| Formula | Space group | Functional | ε_1 at 633 nm |
|---|---|---|---|
| B4InMo2Ti2V2 | P3m1, No. 156 | ML-r2SCAN | 7 |
| B2CdOsRu3W4 | C2, No. 5 | ML-r2SCAN | 10 |
| IrScSi2Zn | I-4m2, No. 119 | ML-r2SCAN | 3 |
| Sc2PdGe | Pmma | ML-r2SCAN | 1 |
| Cd3InSe4 | I-42m, No. 121 | ML-r2SCAN | 6 |
| Ge2Si2Y3Zn4 | Immm, No. 71 | ML-r2SCAN | 8 |
| ErPtSn | Fdd2, No. 43 | ML-r2SCAN | 4 |
| P2SrV2 | I4/mmm, No. 139 | ML-r2SCAN | 5 |
| Ag2AlYZn | I-4m2, No. 119 | ML-r2SCAN | -10 |
| Co2CuY3 | P4/mmm, No. 123 | ML-r2SCAN | 2 |
| AlCa2Co5Mn9 | P-3m1, No. 164 | ML-r2SCAN | 3 |
| AlRh24ZnZr6 | P-1, No. 2 | ML-r2SCAN | -8 |
| BaPd2Sn4 | I4/mmm, No. 139 | ML-r2SCAN | -9 |
| GaHg3 | Pm-3m, No. 221 | ML-r2SCAN | -10 |
| In3Ir2Ni3 | Cmmm, No. 65 | ML-r2SCAN | -5 |
| Ta2FeRh9 | P4/mmm | ML-r2SCAN | 1 |